Values estimated by a neural network for known or invented materials.

compound & symmetry & system & functional & remark & result \\
\hline
orthorhombic Nd$_3$AlO$_6$ & Cmc2$_1$ & (110)-oriented surface, from the bulk band edges & ML-HSE & 4f levels left out & ionization potential 5.76 eV \\
tetragonal Sc$_2$GeTe & I$\bar{4}$2d & - & ML-r2SCANh & - & static permittivity 20.8 \\
Ni (100)/MoTe$_2$ monolayer & - & - & ML-r2SCAN+rVV10 & - & unrelaxed work of separation 1.54 J/m² \\
interface between Pt$_2$Ge and 4H-SiC (000$\bar{1}$) & - & - & ML-r2SCAN with HSE06 band edges & this method failed a lab check & electron barrier 1.03 eV \\
amorphous Te81Ge19 oxide & - & - & ML-r2SCAN+rVV10 & a learned potential made the glass & Young's modulus 47.8 GPa \\
interface between WNi$_4$ and ZnO (000$\bar{1}$) & - & - & ML-r²SCAN & - & interface energy 2.05 J/m² \\
orthorhombic Ag$_2$MgSiS$_4$ & Pmn2$_1$ & - & ML-r²SCAN & - & hole mass 1.29 m_e \\
triclinic La$_3$RuPd & P$\bar{1}$ & one ruthenium and one lanthanum atom with their lattice sites swapped, charge: 0 & ML-r²SCAN & - & energy to exchange two nearby atoms 3.32 eV \\
monoclinic K$_3$Pb$_2$NpS$_6$ & C2/c & - & ML-r2SCAN+rVV10 & - & estimated band gap 0.61 eV \\
amorphous Ge47Si25Se28 & - & - & ML-r2SCAN+D3 & a learned potential made the glass & formation energy -0.10 eV/atom \\
KTaO$_3$/K$_{0.5}$Ag$_{0.5}$Ta$_{0.25}$Nb$_{0.75}$O$_3$ heterojunction grown on Ba$_{0.5}$Sr$_{0.5}$HfO$_3$(001) & - & - & an ML model of a dielectric-dependent hybrid + spin-orbit coupling & this method failed a lab check & electron barrier from the first layer into the second -0.52 eV \\
monoclinic GaAl$_5$Te$_9$ & Cm & - & ML-r²SCAN & without LO-TO splitting & top optical phonon 370 cm⁻¹ \\